Estimates, from a fitted model

For each compound: ML-estimated E_g [eV]; ML-estimated Debye temperature [K]; ML-estimated enthalpy of formation [eV/at.]; ML-estimated highest phonon frequency [cm⁻¹]
CdSe0.51S0.49 is 2.0 200 -0.76 274
CsNbCr2O9 is 2.1 260 -2.12 1000
NdGd2MnO6 [P2_1/c] is 1.6 390 -3.37 651
CsSmGeTe4 is 1.1 130 -0.97 233
Ga2Sb0.8Bi0.2Te4Cl7 is 1.9 150 -0.83 372
InSb0.37As0.63 is 0.13 230 -0.23 216
DyBi4Nb3O15 is 3.2 340 -2.31 875
CrInS3 is 1.2 290 -0.82 377
Ag2Sn(AsS3)2 is 1.8 200 -0.27 392
CdAg0.98TeCl0.02O4 is 2.6 270 -1.06 714
CuMgW3O8 is 1.1 430 -2.07 803
NaTi0.1Tc0.9O4 is 2.9 290 -1.76 935
CuGa0.97Sn0.03S2 is 2.4 350 -0.73 370
Cs2BaHf2S11 is 2.5 200 -1.39 480
Ba3Pr6V4Cr3O31 is 2.4 330 -2.92 955
Ge0.2Te0.09Pb0.91Se0.8 is 0.48 160 -0.40 170
Li2CdGeTe4 is 1.1 180 -0.57 347
RhSb1.8P0.2 is 0.65 330 -0.43 305
Sm2Cd5S4I8 is 2.4 150 -1.13 283
Zr1.86Cu0.8Ag0.2S4 is 1.2 280 -1.48 387
Sr2CeZn4BN6 is 2.2 390 -0.83 1236
CsAgSiS3 is 3.1 170 -0.97 604
Mn0.6Ca0.4TiN2 is 1.0 660 -1.41 703
In0.19Ga0.81P is 2.2 410 -0.48 378
Li0.67Tl0.33SnI3 is 1.8 120 -0.76 194
Sr4Mg3H14 is 3.6 470 -0.47 1365
TlLaGeS3.6Te0.4 is 2.4 200 -1.17 407
Zn0.93Hg0.07Se is 2.2 260 -0.80 225
CrHg2AgSe4 is 0.72 140 -0.36 278
Lu2CrSbO7 is 2.8 460 -2.90 781
CsZr0.2W1.8S6 is 1.6 160 -0.83 523
CoPO3 is 4.0 490 -2.03 1124